At the ML-DFT-r2SCAN level, the dilute limit of Sn doping in fcc Au shows a dissolution energy from the elemental solute of 0.10 eV.
At the ML-DFT-r2SCAN level, the dilute limit of Bi doping in Ta [P63/mmc, no. 194] shows a dissolution energy from the elemental solute of 0.66 eV.
According to ML-r²SCAN+rVV10, the dilute limit of Ag doping in Zn [P63/mmc, no. 194] has a dissolution energy from the elemental solute of 0.31 eV.
At the ML-DFT-r2SCAN level, the dilute limit of Ta doping in Sn [P4132, no. 213] shows a dissolution energy from the elemental solute of 2.38 eV.
At the ML-DFT-r2SCAN level, the dilute limit of Sb doping in fcc Rh shows a dissolution energy from the elemental solute of -0.50 eV.
According to ML-DFT-r2SCAN, a dilute As solute in Mo [Im-3m] has a dissolution energy from the elemental solute of 0.46 eV.
According to ML-r²SCAN+rVV10, the dilute limit of Mo doping in Bi-II has a dissolution energy from the elemental solute of 2.67 eV.
At the ML-r²SCAN+rVV10 level, the dilute limit of Sc doping in Sb [R-3m, no. 166] shows a dissolution energy from the elemental solute of -0.68 eV.